Values estimated by a neural network for known or invented materials (not simulated directly)

Calculations on amorphous Si63Al37 oxynitride with 26% N with ML-r2SCAN with HSE06's shift (remark: a learned potential made the glass; this method failed a lab check) yield a predicted Tauc gap of 5.6 eV.
With ML-r2SCAN with HSE06's shift, we obtain for Al0.74La0.21Ti0.05O1.53 glass (remark: a learned potential made the glass; this method failed a lab check) a predicted Tauc gap of 4.8 eV.
Calculations on amorphous S35Zr31Bi20Hf14 oxide with ML-r2SCAN with HSE06's shift (remark: a learned potential made the glass; this method failed a lab check) yield a predicted Tauc gap of 4.7 eV.
Calculations on yttrium aluminum oxynitride glass (Y0.95Al0.05O0.6N0.6) with ML-r2SCAN with HSE06's shift (remark: a learned potential made the glass; this method failed a lab check) yield a predicted Tauc gap of 2.9 eV.
Calculations on silicon boron oxynitride glass (Si0.74B0.26O0.325N1.03) with ML-r2SCAN with HSE06's shift (remark: a learned potential made the glass; this method failed a lab check) yield a predicted Tauc gap of 4.6 eV.
Calculations on Se0.76Nb0.2Sb0.04 glass with ML-r2SCAN with HSE06's shift (remark: a learned potential made the glass; this method failed a lab check) yield a predicted Tauc gap of 1.4 eV.
Calculations on Ta0.47Si0.28Nb0.25O2.36 glass with ML-r2SCAN with HSE06's shift (remark: a learned potential made the glass; this method failed a lab check) yield a predicted Tauc gap of 4.5 eV.
With ML-r2SCAN with HSE06's shift, we obtain for germanium-tellurium-selenium glass (10 at.% Ge, 50 at.% Te and 40 at.% Se) (remark: a learned potential made the glass; this method failed a lab check) a predicted Tauc gap of 0.8 eV.
With ML-r2SCAN with HSE06's shift, we obtain for amorphous Hf55Mo25Si20 oxide (remark: a learned potential made the glass; this method failed a lab check) a predicted Tauc gap of 4.1 eV.
Calculations on Bi0.49Zr0.32Al0.19O1.66 glass with ML-r2SCAN with HSE06's shift (remark: a learned potential made the glass; this method failed a lab check) yield a predicted Tauc gap of 3.6 eV.
Calculations on Ta0.44Al0.29Sn0.27O2.08 glass with ML-r2SCAN with HSE06's shift (remark: a learned potential made the glass; this method failed a lab check) yield a predicted Tauc gap of 4.5 eV.
Calculations on Sb0.39Te0.33Si0.24Se0.04 glass with ML-r2SCAN with HSE06's shift (remark: a learned potential made the glass; this method failed a lab check) yield a predicted Tauc gap of 0.6 eV.